Compound & Symmetry & Case & Functional & Remark & Result \\
\hline
P63/mmc Ti3SiC2(0001) on Pmn21 Cu2HgSiS4(010) & - & - & ML-r²SCAN+rVV10 with HSE06 band edges & this method failed a lab check & electron barrier 0.69 eV \\
MnScZrO5 & Cmc21 & - & ML-r²SCAN+U & - & formation energy -3.22 eV/atom \\
fcc Cu(100) covered by rock-salt NdTe(100) & - & - & ML-r²SCAN+rVV10 & this method failed a lab check & work of separation 1.67 J/m² \\
tetragonal TlAlF₄(001) with a hexagonal Tc(0001) overlayer & - & - & ML-r²SCAN+rVV10 with HSE06 band edges & this method failed a lab check & electron barrier 1.95 eV \\
tetragonal PbTiO₃(100) covered by hexagonal GaN(101̄0) & - & - & ML-r²SCAN+rVV10 with HSE06 band edges & - & valence offset (film less substrate) 0.33 eV \\
1L phosphorene supported on Rh(111) & - & - & ML-r²SCAN+rVV10 & - & unrelaxed work of separation 3.84 J/m² \\
titanium orthosilicate (TiSiO₄) & F4̄3m, cubic & titanium-site vanadium, in the growth that favours it most & ML-r²SCAN with HSE06 band edges & further charges may be stable & formation energy with Fermi level in mid gap 0.30 eV \\
P63/mmc Ru(0001) on I-42d CuInSe2(101) & - & - & ML-r²SCAN+rVV10 with HSE06 band edges & this method failed a lab check & electron barrier -0.02 eV \\
largely disordered MgCu deposited on a-ZrO₂, with 7 O/nm² at the interface & - & - & ML-r2SCAN & a learned potential made the glass & unrelaxed work of separation 3.96 J/m² \\
potassium bromate (KBrO₃) & P3₁, trigonal & (112̄0) slab & ML-r²SCAN+rVV10 & - & surface energy 0.30 J/m2 \\
amorphous SiO₂–HfO₂ dielectric stack whose P–V–O interlayer contains 10.9×10¹⁴ cations per square centimetre (50% P and 50% V) & - & - & ML-r2SCAN & a learned potential made the glass; this method failed a lab check; the HfO2 is largely crystalline & threshold shift -0.387 V \\
niobium oxynitride (NbON) & P2₁/c, monoclinic & V_O defect & ML-DD-RSH-CAM & further charges may be stable & transition level above valence band (+1/0) 2.51 eV \\